Surrogate-model predictions

Crystal; Functional; Remark; Work of separation [J/m²]
film of CoAl(110) on Al(100); estimated r²SCAN+rVV10; -; 3.41
CoAl(110) on HfSi2(101) (C49 structure); estimated r²SCAN+rVV10; this method has passed no lab check, and failed one on pairs that react; 3.18
film of NbSb2(001) on Ba3MgNb2O9(11-20); estimated r²SCAN+rVV10; this method failed a lab check: work of separation; 1.6
Fm-3m Cu(111) on Im-3m Cr(100); estimated r²SCAN+rVV10; -; 2.95
Im-3m Ta(100) on I4/mcm TlInTe2(110); estimated r²SCAN+rVV10; this method failed a lab check: work of separation; 2.4
film of AlSb(100) on SnO(001); estimated r²SCAN+rVV10; -; 0.38
film of Mo(110) on Ag3PS4(010); estimated r²SCAN+rVV10; this method failed a lab check: work of separation; 2.37
B-ended MgB2(0001) covered by Ni(001); estimated r²SCAN+rVV10; this method has passed no lab check, and failed one on pairs that react; 5.28
WO3(−101) covered by Cu(111); estimated r²SCAN+rVV10; this method failed a lab check: a work of adhesion's change between two substrates; 0.81
film of cubic CdS(100) on tetragonal BaTiO3(100); estimated r²SCAN+rVV10; -; 1.06
film of ZrN(100) on CuAlS2(101); estimated r²SCAN+rVV10; this method failed a lab check: work of separation; 1.22
film of SrPd2(111) on monoclinic MoO2(10-1); estimated r²SCAN+rVV10; -; 1.9
Im-3m V(100) on Pnma ZrGe(010); estimated r²SCAN+rVV10; -; 3.53
film of PaN(100) on Mo3Al2C(100); estimated r²SCAN+rVV10; -; 3.17
film of TiC(100) on NbGa3(001); estimated r²SCAN+rVV10; -; 2.22
film of Cs2HgO2(001) on LaBO3(101); estimated r²SCAN+rVV10; -; 0.55
film of Ti3Al(0001) on CuSe2(010); estimated r²SCAN+rVV10; -; 3.21
film of TaSi2(10-10) on YB12(110); estimated r²SCAN+rVV10; -; 3.8
film of SrMg2As2(0001) on TiO2(112) [I41/amd]; estimated r²SCAN+rVV10; -; 0.77
Fd-3m LuIr2(100) on P4/mmm Sr2Nb5O9(001); estimated r²SCAN+rVV10; -; 2.11
film of NbAs(001) on FeNi3(111); estimated r²SCAN+rVV10; -; 4.55
film of ThOS(001) on PrOI(001); estimated r²SCAN+rVV10; -; 0.48
film of Pt(111) on Y3Ge5(010); estimated r²SCAN+rVV10; -; 3.43
Nb2C(01−12) covered by Ir(111); estimated r²SCAN+rVV10; this method has passed no lab check, and failed one on pairs that react; 4.5